Properties predicted by machine learning for known or invented materials (not simulated directly):

| compound | method | result |
|---|---|---|
| InxGa1−xAs (x = 0.3125)–In0.4375Al0.375Ga0.1875P heterointerface on GaAs(110) | ML-HSE06+SOC | predicted energy gap of In0.3125Ga0.6875As 0.90 eV |
| ZnxCd1−xS (x = 0.4375)–InxAl1−xAs (x = 0.0625) heterointerface on AlAs(110) | ML-HSE06+SOC | predicted energy gap of Zn0.4375Cd0.5625S 2.48 eV |
| InxGa1−xAs (x = 0.3125)–AlxGa1−xSb (x = 0.8125) heterointerface on AlAs0.375Sb0.625(001) | ML-HSE06+SOC | predicted energy gap of In0.3125Ga0.6875As 0.375 eV |
| In0.375Al0.4375Ga0.1875As0.5625Sb0.4375–In0.4375Al0.4375Ga0.125As heterointerface on InAs(110) | ML-HSE06+SOC | predicted energy gap of In0.375Al0.4375Ga0.1875As0.5625Sb0.4375 0.84 eV |
| InAs1−xPx (x = 0.5625)–InP1−xSbx (x = 0.5625) heterointerface on InP(001) | ML-HSE06+SOC | predicted energy gap of InAs0.4375P0.5625 0.90 eV |
| InxGa1−xSb (x = 0.1875)–InAs heterointerface on InAs0.6875Sb0.3125(001) | ML-HSE06+SOC | predicted energy gap of In0.1875Ga0.8125Sb 0.308 eV |
| Hg0.0625Cd0.375Mg0.5625S/ZnS0.25Se0.75 on Cd0.4375Mg0.5625S(001) | ML-HSE06+SOC | predicted energy gap of Hg0.0625Cd0.375Mg0.5625S 3.08 eV |
| ZnSe/Al0.25Ga0.75As0.8125Sb0.1875 on GaAs(001) | ML-HSE06+SOC | predicted energy gap of ZnSe 2.32 eV |
| AlAs–GaAs1−xPx (x = 0.6875) heterointerface on In0.375Ga0.625As(001) | ML-HSE06+SOC | predicted energy gap of AlAs 1.77 eV |
| Si0.125Ge0.875/Si0.46875Ge0.53125 on InP(001) | ML-HSE06+SOC | predicted energy gap of Si0.125Ge0.875 0.396 eV |
| AlAs1−xSbx (x = 0.4375)–InP heterointerface on InP(001) | ML-HSE06+SOC | predicted energy gap of AlAs0.5625Sb0.4375 1.55 eV |
| Hg0.25Mg0.75S0.375Se0.3125Te0.3125–InP1−xSbx (x = 0.3125) heterointerface on GaSb(001) | ML-HSE06+SOC | predicted energy gap of Hg0.25Mg0.75S0.375Se0.3125Te0.3125 1.86 eV |
| HgxZn1−xS (x = 0.625)–HgxZn1−xTe (x = 0.5) heterointerface on In0.125Ga0.875As(110) | ML-HSE06+SOC | predicted energy gap of Hg0.625Zn0.375S 1.22 eV |
| Al0.0625Ga0.9375As/In0.875Ga0.125P on Zn0.625Cd0.375Se(001) | ML-HSE06+SOC | predicted energy gap of Al0.0625Ga0.9375As 0.96 eV |
| Al0.375Ga0.625P/Al0.875Ga0.125P on GaAs(110) | ML-HSE06+SOC | predicted energy gap of Al0.375Ga0.625P 1.89 eV |
| Si–InxAl1−xAs (x = 0.125) heterointerface on ZnS0.5Se0.5(110) | ML-HSE06+SOC | predicted energy gap of Si 1.17 eV |